Calculated results with some random noise added

Compound & Symmetry & Case & Functional & Remark & Result \\
\hline
hafnon (hafnium(IV) silicate) & - & oxygen–silicon divacancy & approximate HSE & the host may rearrange around v_O–v_Si(+1); v_O–v_Si can rearrange into a lower defect; v_Si can rearrange into a lower defect & complex binding energy ((Vac(O)-Vac(Si))⁺ from Vac(O)²⁺ + Vac(Si)⁻, energy cost of separating the pair) 4.46 eV \\
bixbyite In2O3 & Ia-3 & Mg on In's site next to Si on In's site & approximate HSE & - & complex binding energy ((Mg(In)-Si(In))⁺ from Mg(In)⁰ + Si(In)⁺, energy cost of separating the pair) 0.17 eV \\
corundum (aluminum(III) oxide) & - & complex formed by a Cl-for-O substitution and an Y-for-Al substitution & approximate HSE & - & complex binding energy (Fermi energy at mid-gap, energy cost of separating the pair) 0.68 eV \\
monoclinic gallium sesquioxide (Ga₂O₃) & C2/m, #12 & Vac(O)-mediated N(O) diffusion, β-phase, singly negative & approximate HSE & - & migration energy (Em) parallel to [0 1 0] 3.95 eV \\
monoclinic hafnium(IV) oxide & - & complex formed by a Ca-for-Hf substitution and a Ti-for-Hf substitution & approximate HSE & the host may rearrange around Ca_Hf–Ti_Hf(+2); the host may rearrange around Ca_Hf–Ti_Hf(+1) & charge-state transition level (2+/+) referenced to the VBM -0.01 eV \\
magnesium monoxide (MgO) & - & complex formed by a Ti-for-Mg substitution and an O vacancy defect & approximate HSE & Ti_Mg–v_O(+4) may not be converged & charge-state transition level (4+/3+) referenced to the VBM 1.65 eV \\
rhombohedral perovskite lanthanum aluminium oxide & - & oxygen divacancy & approximate HSE & - & complex binding energy (neutral defects, energy cost of separating the pair) 0.05 eV \\
β-trisilicon tetranitride & P6₃/m, #176 & complex formed by a B-for-Si substitution and a Si antisite on the N site & approximate HSE & B_Si–Si_N(0) can rearrange into a lower defect; B_Si–Si_N(-2) can rearrange into a lower defect; B_Si–Si_N can rearrange into a lower defect & charge-state transition level (0/2-) referenced to the VBM 3.65 eV \\